GaSb/Zn0.1875Cd0.8125Se0.75Te0.25, (001) orientation, at the in-plane lattice constant of InP0.75Sb0.25; ML-HSE06 + spin-orbit coupling (remark: this method failed a lab check); valence band discontinuity ΔEv (positive if higher in GaSb) 1.16 eV